Surrogate-model predictions

crystal & method & remark & W$_{sep}$ [J/m2] \\
\hline
Fm-3m Cu(100) on Pnma Sr3SiO(010) & ML-predicted r²SCAN+rVV10 & this method failed a lab check: work of separation & 1.25 \\
cubic Co$_{2}$MnSi(111) deposited on tetragonal Ta$_{5}$Si$_{3}$(110) & ML-predicted r²SCAN+rVV10 & - & 4.76 \\